Machine-learning estimates, not calculations

With ML-estimated r2SCAN+rVV10, we obtain for P4/mbm Mo3B2(100) on P4/mbm V3B2(110) a work of separation of 5.6 J/m². Calculations on a film of Fe(110) on MgCO3(10−14) with ML-estimated r2SCAN+rVV10 (remark: this method failed a lab check: a work of adhesion's change between two substrates) yield a work of separation of 0.6 J/m². With ML-estimated r2SCAN+rVV10, we obtain for a Sm(0001)/LaMg2(111) stack a work of separation of 1.8 J/m². Calculations on a HoMg(110)/CaGeN2(001) stack with ML-estimated r2SCAN+rVV10 (remark: this method failed a lab check: work of separation) yield a work of separation of 2.6 J/m². With ML-estimated r2SCAN+rVV10, we obtain for Fd-3m HfW2(100) on P63/mmc AgCoO2(10-10) (remark: this method failed a lab check: work of separation) a work of separation of 3.1 J/m². With ML-estimated r2SCAN+rVV10, we obtain for an InP(110)/Lu2Sn2O7(110) stack a work of separation of 0.9 J/m². With ML-estimated r2SCAN+rVV10, we obtain for an Yb(111)/Cu6Sn5(100) stack a work of separation of 2.1 J/m². Calculations on a Nb5Ge3(110)/TbN(100) stack with ML-estimated r2SCAN+rVV10 (remark: this method failed a lab check: work of separation) yield a work of separation of 2.7 J/m². Calculations on a Cr5B3(112)/CaCN2(11-20) stack with ML-estimated r2SCAN+rVV10 (remark: this method failed a lab check: work of separation) yield a work of separation of 1.4 J/m². Calculations on a Nb2GaC(0001)/Ti2N(110) stack with ML-estimated r2SCAN+rVV10 yield a work of separation of 4.2 J/m². Calculations on P-6m2 NbN(10-10) on Pnnm CaCl2(100) with ML-estimated r2SCAN+rVV10 (remark: this method failed a lab check: work of separation) yield a work of separation of 0.2 J/m². Calculations on a NiSi(001)/ThO2(111) stack with ML-estimated r2SCAN+rVV10 (remark: this method failed a lab check: work of separation) yield a work of separation of 1.5 J/m². With ML-estimated r2SCAN+rVV10, we obtain for Fm-3m Rh(111) on Cmcm CaPtO3(001) (remark: this method failed a lab check: work of separation) a work of separation of 1.7 J/m². With ML-estimated r2SCAN+rVV10, we obtain for Pmmn Cu3Al(001) on C2/m NbTe2(20-1) a work of separation of 1 J/m². With ML-estimated r2SCAN+rVV10, we obtain for F-43m ScNiSb(100) on Pm-3m BaSnO3(100) a work of separation of 2.2 J/m². Calculations on a rhombohedral BaTiO3(11-20)/Ba2ZrO4(001) stack with ML-estimated r2SCAN+rVV10 yield a work of separation of 0.6 J/m². With ML-estimated r2SCAN+rVV10, we obtain for a Ni2In3(01-11)/RbCaF3(110) stack (remark: this method failed a lab check: work of separation) a work of separation of 0.6 J/m². Calculations on a BaI2(001)/Na2PtO2(011) stack with ML-estimated r2SCAN+rVV10 yield a work of separation of 0.4 J/m². Calculations on a BaCeO3(010)/PrBr3(11-20) stack with ML-estimated r2SCAN+rVV10 yield a work of separation of 0.4 J/m². Calculations on a BaNbO3(110)/TiH2(101) stack with ML-estimated r2SCAN+rVV10 yield a work of separation of 1.3 J/m². Calculations on Im-3m Ta(100) on Fm-3m KCl(100) with ML-estimated r2SCAN+rVV10 (remark: this method failed a lab check: work of separation) yield a work of separation of 0.4 J/m². Calculations on a Tm(10-10)/Co2B(110) stack with ML-estimated r2SCAN+rVV10 yield a work of separation of 4.4 J/m². Calculations on I4/m Nb5Se4(100) on P63/mmc Cr2AlC(0001) with ML-estimated r2SCAN+rVV10 yield a work of separation of 2.1 J/m². Calculations on a CuAl(11-2)/NdZn(110) stack with ML-estimated r2SCAN+rVV10 yield a work of separation of 2.5 J/m².